Machine-learning estimates, not calculations

| formula | method | remark | work per unit area to separate the interface into two free surfaces [J/m2] |
|---|---|---|---|
| CdS (101̄0) [P6₃mc] covered by YZn (100) [Pm3̄m] | ML-r²SCAN+rVV10 | this method failed a lab check: work of separation | 2.04 |
| P63/mcm Zr5Ge3(10-10) on P-6m2 LiPd(0001) | ML-r²SCAN+rVV10 | - | 3.81 |